The accepted ML-estimated melting point T_m of Rh₃Pb₂O₂ is 1159 kelvin.